Predictions of a model fitted to DFT for known or invented materials (not simulated directly).

Compound; Space group; Case; Method; Remark; Acceptor ionization energy (0/−) [eV]
Zn8Se7S; F-43m; As on Se's site; ML-r2SCAN with HSE06 band edges; further charges may be stable; 0.63
Sr2Bi2O5; P21/m, monoclinic; N-for-O substitution (N_O); ML-hybrid DFT (HSE06); further charges may be stable; 1.54
Bi2CuGaO3S; P4/nmm; N on O's site; ML-hybrid DFT (HSE06); further charges may be stable; 0.01
SrZrO3; P-1, triclinic; N-for-O substitution (N_O); ML-hybrid DFT (HSE06); further charges may be stable; 2.18